Values estimated by a neural network for known or invented materials (not simulated directly):

We ran ML-r2SCAN, quasi-harmonic to first order on ordered TaSi₀.₅Ge₀.₅Mo₃Pd₂ (I4mm) and found that its αV/3 at 300 K (r2SCAN) is 7.6 ppm/K.

We ran ML-DFT (r2SCAN) on a-Si₀.₆₅Y₀.₂₄Sc₀.₁₁O₁.₈₂₅ (remark: a learned potential made the glass) and found that its predicted energy gap including band tails is 4.62 eV.

When Ru (0001) on a fluorite-structured NiSi₂ (111) substrate is calculated with ML-r2SCAN+rVV10 (remark: this method failed a lab check), the work of separation (WoS) is 4.06 J/m^2.

We ran an ML model of a dielectric-dependent hybrid + spin-orbit coupling on CaZrO3/LaInO3 on SrTiO3(001) (remark: this method failed a lab check) and found that its band offset VBM(first layer) − VBM(second layer) is -0.66 eV.

We ran ML-r2SCAN+U on Ni₂CoTaO₆ (Fm3̄m) (300 K) and found that its isotopically pure κph is 16.1 W/m-K.

We ran ML-hybrid DFT (HSE06) on amorphous Ge92Al8 oxynitride with 19% N (remark: a learned potential made the glass) and found that its predicted energy gap including band tails is 3.71 eV.

We ran ML-DFT (r2SCAN) on amorphous Na82B18 (remark: a learned potential made the glass) and found that its formation energy E_f is -0.08 eV per atom.

We ran ML-hybrid DFT (HSE06) on amorphous Al42Si33Ta25 oxide (remark: a learned potential made the glass) and found that its predicted energy gap including band tails is 4.97 eV.

When FeYSb (F4̄3m) is calculated with ML-DFT (r2SCAN), the unscreened plasma frequency is 1.74 eV.

When Pb (001) on a Hf-terminated orthorhombic perovskite-structured SrHfO₃ (010) substrate is calculated with ML-r2SCAN+rVV10 with HSE06 band edges, the electron injection barrier is 2.48 eV.

We ran ML-r2SCAN+rVV10 with HSE06 band edges on a hydrogen interstitial in Cu₂MgSnTe₄ (I4̄2m) (defect formation energy minimized over growth conditions) (remark: further charges may be stable) and found that its midgap formation energy is 1.74 eV.

We ran ML-DFT (r2SCAN) on Hf₂Mg₇Sc₃₁Al₂₄ (P4/mmm) and found that its unscreened plasma frequency is 1.94 eV.